| Formula | Symmetry | Case | Functional | Remark | Result |
|---|---|---|---|---|---|
| PtTe2 monolayer on a Nb2CS2 electrode | - | - | ML-r2SCAN+rVV10 with HSE06 band edges | this method failed a lab check | n-SBH 1.02 eV |
| Al0.5Ti0.5O1.27N0.32/4H-SiC | - | - | ML-r2SCAN with hybrid band edges | a learned potential made the glass; this method failed a lab check | conduction-band edge of the insulator above that of the semiconductor -0.37 eV |
| AuSn on top of Si (110), with As segregation | - | - | ML-r2SCAN | - | specific interface energy γi 0.63 J m-2 |
| KGaCS3 | Cc | (110) surface | ML-r2SCAN+rVV10 | - | surface energy γ 0.30 J m-2 |
| ZnCo2O4 | Fd-3m | N on O's site | ML-r2SCAN with HSE06 band edges | further charges may be stable | trap level Et − Ev (+/0) 0.91 eV |
| Ba0.5Sr0.5TiO3/LaAlO3 on Ba0.5Pb0.5Hf0.25Sn0.75O3(001) | - | - | an ML model of a dielectric-dependent hybrid + SOC | this method failed a lab check | valence-band edge of the first layer above that of the second layer 0.25 eV |
| tetragonal Pt8In2Bi | P4/mmm, #123 | platinum–bismuth anti-site defect pair, charge: 0 | ML-r2SCAN | - | swap energy ΔE_swap for two nearby atoms 1.63 eV |
| Lu on top of InGaP2 (110) | - | - | ML-r2SCAN | - | specific interface energy γi -3.43 J m-2 |